Estimated by a model fitted to DFT

formula & functional & remark & result \\
\hline
ZnSe(110) with a Pd(100) overlayer & estimated r2SCAN+rVV10 & this method failed a lab check: work of separation & work of separation (WoS) 1.88 J/m² \\
CuTe(001) with an Al(111) overlayer & estimated r2SCAN+rVV10 & - & work of separation (WoS) 0.45 J/m² \\
Co(0001) on V2O5(001) (shcherbinaite structure) & estimated r2SCAN+rVV10 & this method failed a lab check: a work of adhesion's change between two substrates & interfacial cleavage energy 1.35 J/m² \\
P63/mmc Zr(10-10) on Fm-3m CaF2(111) & estimated r2SCAN+rVV10 & this method failed a lab check: work of separation & work of separation (WoS) 0.95 J/m² \\
I4/mcm TlInSe2(100) on Immm Sr2PdO3(001) & estimated r2SCAN+rVV10 & - & work of separation (WoS) 0.37 J/m² \\
MgTe$_{2}$(100) with a Ca$_{2}$Ta$_{2}$O$_{7}$(100) overlayer & estimated r2SCAN+rVV10 & - & work of separation (WoS) 1.05 J/m² \\
Ag$_{2}$BaSnS$_{4}$(001) with a CuAu(110) overlayer & estimated r2SCAN+rVV10 & this method failed a lab check: work of separation & work of separation (WoS) 1.04 J/m² \\
Fm-3m Rh(100) on I4/m Hf5Te4(110) & estimated r2SCAN+rVV10 & - & work of separation (WoS) 2.97 J/m² \\
ZnO$_{2}$H$_{2}$(001) with an Ag(111) overlayer & estimated r2SCAN+rVV10 & this method failed a lab check: work of separation & work of separation (WoS) 0.8 J/m² \\
Ge(100) with a FePd(001) overlayer & estimated r2SCAN+rVV10 & this method failed a lab check: work of separation & work of separation (WoS) 2.85 J/m² \\
I41md TaAs(001) on Immm V3B4(001) & estimated r2SCAN+rVV10 & - & work of separation (WoS) 4.86 J/m² \\
NbAs(101) with a Bi(0001) overlayer & estimated r2SCAN+rVV10 & - & work of separation (WoS) 0.93 J/m² \\
Pd(111) deposited on monoclinic tungsten trioxide-type WO$_{3}$(−101) & estimated r2SCAN+rVV10 & this method failed a lab check: a work of adhesion's change between two substrates & interfacial cleavage energy 0.58 J/m² \\
P21/m ZrTe3(001) on I41/amd YPO4(110) & estimated r2SCAN+rVV10 & this method failed a lab check: work of separation & work of separation (WoS) 0.29 J/m² \\
Cu$_{2}$SnTe$_{3}$(010) with a HgIn(10-14) overlayer & estimated r2SCAN+rVV10 & - & work of separation (WoS) 0.75 J/m² \\
P63/mmc Nd(0001) on P-1 Fe3Al2Si3(001) & estimated r2SCAN+rVV10 & this method failed a lab check: work of separation & work of separation (WoS) 2.99 J/m² \\